Estimated by a model fitted to DFT

Q: What does ML-r2SCAN+rVV10 give for I-42d CuInS2(110) on Pnma LaScO3(100)?
A: The work of separation is 1.13 J/m².

Task: estimate the ML-r2SCAN+rVV10 result for a L12 ScRh3(111)/monoclinic Nb2O5(100) junction (remark: this method failed a lab check: work of separation).
Answer: work of separation 1.89 J/m²

Task: estimate the ML-r2SCAN+rVV10 result for a tetragonal Mo5Si3(101)/monoclinic Ta2O5(100) junction (remark: this method failed a lab check: work of separation).
Answer: work of separation 1.81 J/m²

Q: What does ML-r2SCAN+rVV10 give for a cubic NbC(100)/cubic ZrB12(110) junction?
A: The work of separation is 2.83 J/m².

Q: What does ML-r2SCAN+rVV10 give for Pnma YF3(101) on I4/mcm AgAuF4(112)?
A: The work of separation is 0.65 J/m².

Q: What does ML-r2SCAN+rVV10 give for an orthorhombic IrGe(001)/tetragonal AgInSe2(101) junction (remark: this method failed a lab check: work of separation)?
A: The work of separation is 1.27 J/m².

Q: What does ML-r2SCAN+rVV10 give for a rocksaline MgMoN2(10-12)/rhombohedral Ba2BiSbO6(01-12) junction?
A: The work of separation is 0.98 J/m².

Q: What does ML-r2SCAN+rVV10 give for a TaN(10-10) [P-62m]/C15 ZrW2(110) junction?
A: The work of separation is 4.78 J/m².

Q: What does ML-r2SCAN+rVV10 give for Im-3m K(110) on Immm Na2PtO2(011) (remark: this method failed a lab check: work of separation)?
A: The work of separation is 0.35 J/m².

Task: estimate the ML-r2SCAN+rVV10 result for Fm-3m Ca(100) on C2/c SrAl4O7(110) (remark: this method failed a lab check: work of separation).
Answer: work of separation 1.74 J/m²

Task: estimate the ML-r2SCAN+rVV10 result for a half-Heusler NdPdBi(110)/cubic BaSnO3(110) junction.
Answer: work of separation 1.94 J/m²

Task: estimate the ML-r2SCAN+rVV10 result for Zn(0001) bonded to MoSi-ended Mo3Si(001) (remark: this method has passed no lab check, and failed one on pairs that react).
Answer: work of separation 2.53 J/m²

Q: What does ML-r2SCAN+rVV10 give for a cubic Nb3Pt(111)/monoclinic Co2Al9(101) junction?
A: The work of separation is 4.29 J/m².

Q: What does ML-r2SCAN+rVV10 give for Ir(001) bonded to VN(001) (remark: this method has passed no lab check, and failed one on pairs that react)?
A: The work of separation is 3.21 J/m².

Q: What does ML-r2SCAN+rVV10 give for a cubic LaAlO3(100)/cubic MgS(100) junction?
A: The work of separation is 1.08 J/m².

Q: What does ML-r2SCAN+rVV10 give for Fm-3m Au(100) on P63mc MoN(10-11)?
A: The work of separation is 2.5 J/m².

Q: What does ML-r2SCAN+rVV10 give for a rhombohedral Ni3C(10-14)/cubic YbHg(100) junction?
A: The work of separation is 3.5 J/m².

Q: What does ML-r2SCAN+rVV10 give for CuAu(101) bonded to ZnO(11−20) (remark: this method failed a lab check: a work of adhesion's change between two substrates)?
A: The work of separation is 1.17 J/m².

Q: What does ML-r2SCAN+rVV10 give for a hexagonal Nb5N6(10-10)/orthorhombic Ta3I7(001) junction (remark: this method failed a lab check: work of separation)?
A: The work of separation is 0.88 J/m².

Q: What does ML-r2SCAN+rVV10 give for an A15 Nb3Au(100)/hexagonal BeO(10-10) junction (remark: this method failed a lab check: work of separation)?
A: The work of separation is 1.34 J/m².

Task: estimate the ML-r2SCAN+rVV10 result for a tetragonal BaCu2O2(001)/tetragonal CdGeAs2(100) junction.
Answer: work of separation 1.32 J/m²

Q: What does ML-r2SCAN+rVV10 give for P4/nmm ZrSiS(001) on Pbca HfO2(001) (remark: this method failed a lab check: work of separation)?
A: The work of separation is 1.19 J/m².

Q: What does ML-r2SCAN+rVV10 give for a tetragonal CoGa3(001)/rock-salt MgO(100) junction (remark: this method failed a lab check: work of separation)?
A: The work of separation is 0.72 J/m².

Q: What does ML-r2SCAN+rVV10 give for I4/m Ti5Se4(110) on I4/mmm Sr3Ti2O7(001) (remark: this method failed a lab check: work of separation)?
A: The work of separation is 0.83 J/m².